Surrogate-model predictions

formula  space group  case  method  remark  result
monoclinic ZrO2  P21/c  Al on Zr's site next to Na on Zr's site  ML-estimated HSE06  -  binding energy of the complex (n-type limit, E<sub>F</sub> = E<sub>c</sub>, energy cost of separating the pair) -0.04 eV
wurtzite ZnO  P63mc  Ti on Zn's site next to interstitial O  ML-HSE06  -  binding energy of the complex (neutral defects, energy cost of separating the pair) 0.52 eV
GeO2  P42/mnm  C migration by the interstitial mechanism, rutile, charge 0  ML-predicted r2SCAN  -  migration barrier 1.53 eV
germanium (Ge)  -  Bi interstitial migration, 2+ charge state  ML-estimated HSE06  -  migration barrier 1.54 eV
hafnium oxide (HfO<sub>2</sub>)  #29  La–Nb defect pair (La<sub>Hf</sub>–Nb<sub>Hf</sub>)  estimated HSE06  shallow levels aren't counted  (+/2+) charge transition level above the VBM 0.45 eV
silicon (Si)  -  Ag–Cl defect pair (Ag<sub>Si</sub>–Cl<sub>i</sub>)  surrogate HSE06  shallow levels aren't counted  (-/0) charge transition level below the CBM 0.24 eV
2H-molybdenum disulfide  -  S–Sb defect pair (S<sub>Mo</sub>–Sb<sub>Mo</sub>)  estimated HSE06  -  binding energy of the complex ((S<sub>Mo</sub>–Sb<sub>Mo</sub>)<sup>0</sup> formed from S<sub>Mo</sub><sup>0</sup> + Sb<sub>Mo</sub><sup>-</sup> + h⁺, energy cost of separating the pair) 0.24 eV
corundum (alumina)  -  F–Sr defect pair (F<sub>O</sub>–Sr<sub>Al</sub>)  surrogate HSE06  -  binding energy of the complex ((F<sub>O</sub>–Sr<sub>Al</sub>)<sup>2-</sup> formed from F<sub>O</sub><sup>-</sup> + Sr<sub>Al</sub><sup>-</sup>, energy cost of separating the pair) 0.94 eV
antiferrodistortive strontium titanate  -  Cr–H defect pair (Cr<sub>i</sub>–H<sub>i</sub>)  ML-estimated HSE06  shallow levels aren't counted  (2+/3+) charge transition level above the VBM 2.11 eV
zircon-type hafnium silicate  -  As–vacancy defect pair (As<sub>Si</sub>–V<sub>O</sub>)  ML-HSE06  shallow levels aren't counted  (+/3+) charge transition level above the VBM 1.89 eV
IGZO (InGaZnO<sub>4</sub>)  #10  Zr–O defect pair (Zr<sub>Ga</sub>–O<sub>i</sub>), ordered alloy structure  surrogate HSE06  shallow levels aren't counted  (+/2+) charge transition level above the VBM 0.26 eV
ordered Hf<sub>0.5</sub>Zr<sub>0.5</sub>O<sub>2</sub>  #7  P–F defect pair (P<sub>Hf</sub>–F<sub>i</sub>), ordered alloy structure  ML-predicted HSE06  -  binding energy of the complex ((P<sub>Hf</sub>–F<sub>i</sub>)<sup>2+</sup> formed from P<sub>Hf</sub><sup>+</sup> + F<sub>i</sub><sup>+</sup>, energy cost of separating the pair) 0.48 eV
zinc-blende Si<sub>0.5</sub>Ge<sub>0.5</sub>  -  F–Sn defect pair (F<sub>Si</sub>–Sn<sub>Ge</sub>), ordered alloy structure  estimated HSE06  -  binding energy of the complex (neutral defects, energy cost of separating the pair) 0.74 eV
quartz (silica)  #154  K–Li defect pair (K<sub>i</sub>–Li<sub>i</sub>)  ML-HSE06  shallow levels aren't counted  (0/2+) charge transition level above the VBM 5.03 eV
4H-SiC  P63mc  Sc on C's site next to interstitial C  ML-predicted HSE06  -  binding energy of the complex ((Sc<sub>C</sub>–C<sub>i</sub>)<sup>0</sup> formed from Sc<sub>C</sub><sup>0</sup> + C<sub>i</sub><sup>0</sup>, energy cost of separating the pair) 2.16 eV
zinc selenide (ZnSe)  -  Ta–Cr defect pair (Ta<sub>Zn</sub>–Cr<sub>i</sub>)  estimated HSE06  shallow levels aren't counted  (+/2+) charge transition level above the VBM 1.09 eV
yttrium fluoride (YF<sub>3</sub>)  #62  N interstitial migration, orthorhombic, 1+ charge state  surrogate r2SCAN  -  migration barrier 1 eV
hexagonal lanthanum oxide  -  C–O defect pair (C<sub>i</sub>–O<sub>i</sub>)  estimated HSE06  -  binding energy of the complex ((C<sub>i</sub>–O<sub>i</sub>)<sup>2+</sup> formed from C<sub>i</sub><sup>4+</sup> + O<sub>i</sub><sup>2-</sup>, energy cost of separating the pair) 2.04 eV
aluminum nitride (AlN)  -  Mn–Re defect pair (Mn<sub>Al</sub>–Re<sub>Al</sub>)  ML-predicted HSE06  -  binding energy of the complex ((Mn<sub>Al</sub>–Re<sub>Al</sub>)<sup>-</sup> formed from Mn<sub>Al</sub><sup>-</sup> + Re<sub>Al</sub><sup>0</sup>, energy cost of separating the pair) 0.46 eV
beta-gallium oxide  -  N–Na defect pair (N<sub>O</sub>–Na<sub>Ga</sub>)  estimated HSE06  shallow levels aren't counted  (-/0) charge transition level below the CBM 1.84 eV
ZnTe  F-43m  Be on Zn's site next to Cd on Zn's site  ML-predicted HSE06  -  binding energy of the complex (neutral defects, energy cost of separating the pair) 0.11 eV
cubic scandium oxide  -  As–Re defect pair (As<sub>O</sub>–Re<sub>Sc</sub>)  surrogate HSE06  shallow levels aren't counted  (3-/2-) charge transition level above the VBM 5.63 eV
h-BN  P63/mmc  Cl on N's site next to a vacancy of B  ML-predicted HSE06  -  binding energy of the complex ((Cl<sub>N</sub>–V<sub>B</sub>)<sup>2-</sup> formed from Cl<sub>N</sub><sup>0</sup> + V<sub>B</sub><sup>2-</sup>, energy cost of separating the pair) 6.01 eV
gallium arsenide (GaAs)  -  Ba–vacancy defect pair (Ba<sub>Ga</sub>–V<sub>As</sub>)  ML-predicted HSE06  shallow levels aren't counted  (2-/0) charge transition level above the VBM 1.12 eV
titanium dioxide (TiO<sub>2</sub>)  #141  diffusion of Ti-site Mo via Ti vacancies, anatase, 2- charge state  ML-estimated HSE06  -  migration barrier 2.75 eV
CuAu-type In<sub>0.5</sub>Ga<sub>0.5</sub>As  -  K–Si defect pair (K<sub>In</sub>–Si<sub>In</sub>), ordered alloy structure  ML-predicted HSE06  shallow levels aren't counted  (0/+) charge transition level above the VBM 0.03 eV
c-indium oxide  -  K–N defect pair (K<sub>In</sub>–N<sub>O</sub>)  surrogate HSE06  shallow levels aren't counted  (0/+) charge transition level above the VBM 2.21 eV
beta-Si3N4  P63/m  In on Si's site next to Sr on Si's site  ML-predicted HSE06  -  binding energy of the complex ((In<sub>Si</sub>–Sr<sub>Si</sub>)<sup>+</sup> formed from In<sub>Si</sub><sup>0</sup> + Sr<sub>Si</sub><sup>+</sup>, energy cost of separating the pair) 0.8 eV
zircon (ZrSiO<sub>4</sub>)  -  F–Cr defect pair (F<sub>O</sub>–Cr<sub>i</sub>)  ML-HSE06  -  binding energy of the complex ((F<sub>O</sub>–Cr<sub>i</sub>)<sup>2+</sup> formed from F<sub>O</sub><sup>+</sup> + Cr<sub>i</sub><sup>+</sup>, energy cost of separating the pair) -0.19 eV
beryllium oxide (BeO)  #186  S interstitial migration, wurtzite, 2- charge state  estimated r2SCAN  -  migration barrier 2.35 eV
gallium antimonide (GaSb)  -  diffusion of Ga-site Hf via Ga vacancies, neutral charge state  ML-HSE06  -  migration barrier 1.89 eV
2H-tungsten diselenide  #194  P–P defect pair (P<sub>Se</sub>–P<sub>Se</sub>)  ML-predicted HSE06  shallow levels aren't counted  (2-/-) charge transition level above the VBM 0.53 eV